Estimated by a model fitted to DFT

At the ML-estimated HSE06 level, Ge on Si's site next to Sn on Si's site in beta-Si3N4 in P63/m (remark: shallow levels aren't counted) shows a (2−/0) transition level above the valence band of 4.2 eV.
According to surrogate HSE06, Ba on W's site next to interstitial Cr in 2H-WS2 in P63/mmc (remark: shallow levels aren't counted) has a (0/1+) donor level above the valence band of 0.18 eV.
According to ML-predicted HSE06, the (P_Ge–S_Ge) defect complex in zinc-blende Si₀.₅Ge₀.₅ in F4̄3m, no. 216 (ordered alloy phase) (remark: shallow levels aren't counted) has a (2+/3+) triple donor level above the valence band of 0.19 eV.
According to ML-predicted HSE06, the (Li_W–O_Se) defect complex in 2H-tungsten diselenide (remark: shallow levels aren't counted) has a (4−/3−) transition level above the valence band of 1.44 eV.
According to ML-estimated HSE06, the (Sr_In–Inᵢ) defect complex in indium phosphide (remark: shallow levels aren't counted) has a (0/2+) transition level above the valence band of 1.08 eV.
At the estimated HSE06 level, the (Ca_Al–Zr_Al) defect complex in aluminum arsenide (remark: shallow levels aren't counted) shows a (0/1+) donor level above the valence band of 0.02 eV.
At the estimated HSE06 level, the (Ga_S–Clᵢ) defect complex in 2H-molybdenum disulfide in P6₃/mmc, no. 194 (remark: shallow levels aren't counted) shows a (0/1+) donor level above the valence band of 0.31 eV.
According to ML-HSE06, the (C_O–Cu_Si) defect complex in α-quartz silica (remark: shallow levels aren't counted) has a (1−/1+) transition level above the valence band of 3.44 eV.
At the surrogate HSE06 level, Ag on Si's site next to interstitial Cu in diamond cubic Si in Fd-3m (remark: shallow levels aren't counted) shows a (0/1+) donor level above the valence band of 0.41 eV.
According to ML-estimated HSE06, the (Ba_Zr–Fᵢ) defect complex in monoclinic zirconia in P2₁/c, no. 14 (remark: shallow levels aren't counted) has a (1−/0) acceptor level above the valence band of 0.97 eV.
At the estimated HSE06 level, the (Ta_Sr–Ti_Sr) defect complex in tetragonal strontium titanate in I4/mcm, no. 140 (remark: shallow levels aren't counted) shows a (2+/3+) triple donor level above the valence band of 3.02 eV.
According to ML-predicted HSE06, vanadium (V, which isn't a vacancy) on C's site next to interstitial Cl in C in Fd-3m (remark: shallow levels aren't counted) has a (2−/1−) double acceptor level above the valence band of 5.23 eV.